Rough figures, taken from calculations and perturbed at random

Within approximate r2SCAN, the interstitial He atom carrying total charge 0 in GaAs in F-43m (zinc-blende) is found to have a hopping barrier for long-range diffusion (in all three dimensions) of 0.82 eV.
Interstitial Cu diffusion in BAs in F-43m (zinc-blende, charge +1) was studied in approximate r2SCAN, where its diffusion barrier (in all three dimensions) equals 1.17 eV.
Pt_i in charge state +2 in MgO (rock-salt) was studied in approximate r2SCAN, where its migration barrier (in all three dimensions) equals 0.95 eV.
Br atom at an interstitial site carrying total charge -1 in ZnO (wurtzite) was studied in approximate r2SCAN, where its migration enthalpy (in all three dimensions) equals 1.04 eV.
Br migration by the interstitial mechanism in Al2O3 in C2/m (θ-phase, charge -1) was studied in approximate r2SCAN (remark: In r2SCAN a form with the displaced host atom further from the guest, or the host further rearranged, lies up to 0.5 eV below the lowest compact form), where its migration barrier (along [0 1 0]) equals 1.15 eV.
Within approximate r2SCAN, sulfur migration by the interstitial mechanism in GeO2 in P42/mnm (rutile, charge 0) is found to have a diffusion barrier (along [0 0 1]) of 1.16 eV.
Within approximate r2SCAN, copper migration by the interstitial mechanism in HfO2 in P21/c (monoclinic, charge +2, unpaired electrons: 1) is found to have an activation energy for migration (in all three dimensions) of 3.41 eV.
The Ti_B–V_B complex carrying total charge -2 in BN in F-43m (zinc-blende) was studied in approximate r2SCAN, where its migration barrier (in all three dimensions) equals 5.2 eV.
Interstitial Zr in charge state +2 in BeO (wurtzite) was studied in approximate HSE06 (remark: If the spin changes on the way, to 2 unpaired electrons, the barrier in r2SCAN could be as low as 1.98 eV), where its diffusion barrier (within the (0 0 1) plane) equals 1.85 eV.
The Si_Cu–V_Cu complex in Cu (fcc) was studied in approximate r2SCAN, where its kinetic barrier to long-range diffusion (in all three dimensions) equals 0.99 eV.
Within approximate r2SCAN, Sn migration by the interstitial mechanism in AlAs in F-43m (zinc-blende, charge +2) is found to have a migration barrier (in all three dimensions) of 1.12 eV.
Ar in interstitial configuration, q = 0 in C (diamond-cubic) was studied in approximate r2SCAN (remark: At the highest saddle the closed shell isn't the lowest electronic state), where its migration energy (in all three dimensions) equals 3.04 eV.
Gallium migration by the interstitial mechanism in YOF in R-3m (rhombohedral, charge +3) was studied in approximate r2SCAN (remark: In r2SCAN a form with the displaced host atom further from the guest, or the host further rearranged, lies up to 0.4 eV below the lowest compact form; In r2SCAN the search met a form with two or more host atoms on other elements' sites, 2.1 eV under the path's top), where its diffusion barrier (within the (0 0 1) plane) equals 1.9 eV.
Mn_Co with a neighbouring V_Co in CoSi2 in Fm-3m (fluorite-type) was studied in approximate r2SCAN (remark: The search reached its limit of time before it had tried every likely hop, so a lower path is likelier than usual), where its migration energy (at least along [0 1 1]) equals 2.36 eV.
Au interstitial in the +1 charge state in bixbyite Sc2O3 was studied in approximate HSE06, where its kinetic barrier to long-range diffusion (in all three dimensions) equals 1.17 eV.
The -1 state of Br atom at an interstitial site in SnO2 in P42/mnm (rutile) was studied in approximate r2SCAN (remark: In r2SCAN a form with the displaced host atom further from the guest, or the host further rearranged, lies up to 0.5 eV below the lowest compact form), where its activation energy for migration (along [0 0 1]) equals 0.23 eV.
Within approximate r2SCAN, interstitially diffusing Ru, q = +2 in anatase TiO2 is found to have a migration barrier (in all three dimensions) of 1.78 eV.
Hf_i with charge 0 in Si (diamond-cubic, unpaired electrons: 2) was studied in approximate HSE06 (remark: If the spin changes on the way, to 0 unpaired electrons, the barrier in HSE06 could be as low as 2.17 eV), where its activation energy for migration (in all three dimensions) equals 2.88 eV.
Co migration by the vacancy mechanism in Ru in P63/mmc (hcp, on Ru's site, paired with a vacancy of Ru) was studied in approximate r2SCAN, where its migration barrier (in all three dimensions) equals 1.73 eV.
Within approximate r2SCAN, the Br interstitial, q = +1 in MoS2 (bulk 2H) (remark: The test that the top is a first-order saddle didn't settle) is found to have a long-range migration barrier (within the (0 0 1) plane) of 0.1 eV.
Within approximate HSE06, the 0 state of Sn on interstitial sites in ZrO2 in P21/c (monoclinic) is found to have a migration barrier (along [1 0 1]) of 2.55 eV.
Within approximate HSE06, mobile interstitial Pd in charge state 0 in CdTe in F-43m (zinc-blende) is found to have a migration barrier (in all three dimensions) of 0.39 eV.
C_int with charge +2 in GaP (zinc-blende) was studied in approximate HSE06, where its rate-limiting migration barrier (in all three dimensions) equals 1.02 eV.
Mobile interstitial Ar in the 0 charge state in Si2N2O in Cmc21 (orthorhombic) was studied in approximate HSE06, where its migration enthalpy (along [0 0 1]) equals 0.6 eV.
Within approximate r2SCAN, interstitial F in ZrN (rock-salt) is found to have a hopping barrier for long-range diffusion (in all three dimensions) of 2.27 eV.
Co atom at an interstitial site with charge 0 in WSe2 (bulk 2H, unpaired electrons: 1) was studied in approximate HSE06 (remark: At the lowest form or the saddle a carrier is only weakly bound, and spreads over much of the supercell), where its migration barrier (within the (0 0 1) plane) equals 0.58 eV.
Within approximate r2SCAN, silver hopping via vacancies in TiC in Fm-3m (rock-salt, on Ti's site, paired with a vacancy of Ti) (remark: The search reached its limit of time before it had tried every likely hop, so a lower path is likelier than usual; The C atoms round a vacancy of Ti can bond to each other in many ways, of which a search meets only some) is found to have a migration barrier (in all three dimensions) of 5.87 eV.
Within approximate HSE06, interstitial Cr with charge 0 in SnO in P4/nmm (tetragonal, unpaired electrons: 2) (remark: At the lowest form or the saddle a carrier is only weakly bound, and spreads over much of the supercell; If the spin changes on the way, to 4 unpaired electrons, the barrier in r2SCAN in the smaller cell could be as low as 1.52 eV) is found to have an activation energy for migration (within the (0 0 1) plane) of 2.32 eV.
Within approximate HSE06, interstitial Fe atoms in the 0 charge state in SiGe in F-43m (ordered zinc-blende, unpaired electrons: 2) (remark: The search reached its limit of time before it had tried every likely hop, so a lower path is likelier than usual) is found to have a diffusion barrier (in all three dimensions) of 1.01 eV.
The interstitial Ge atom, q = +2 in In2O3 (bixbyite) was studied in approximate r2SCAN, where its migration energy (in all three dimensions) equals 1.18 eV.
Within approximate r2SCAN, vacancy-mediated As_Si (V_Si partner) [+1] in 3C-SiC (remark: In r2SCAN the search met a form with two or more host atoms on other elements' sites, 2.7 eV under the path's top; The program warned of excitonic_instability at the lowest form or on the highest hop, so an electronic state may not be the lowest; At the highest saddle the closed shell isn't the lowest electronic state; If the spin changes on the way, to 2 unpaired electrons, the barrier in r2SCAN could be as low as 5.59 eV; If the spin changes on the way, to 2 unpaired electrons, the barrier in HSE06 could be as low as 6.25 eV) is found to have a migration barrier (in all three dimensions) of 6.09 eV.
Within approximate r2SCAN, Si migration by the vacancy mechanism in W in Im-3m (bcc, on W's site, paired with a vacancy of W) is found to have a long-range migration barrier (in all three dimensions) of 2.2 eV.